MgSeO3 (Pbca), (210) surface, from the bulk band edges by ML-r²SCAN -> ionization energy 7.11 eV
TaSbO5 (C2/c), (100) surface plane, from the bulk band edges by ML-r²SCAN -> ionization energy 7.63 eV
La2WO6 (C2/m), (010) surface plane, from the bulk band edges by ML-HSE -> ionization energy 7.02 eV
GeAu2F8 (P21/c), (011) surface, from the bulk band edges by ML-r2SCAN+U -> ionization energy 9.43 eV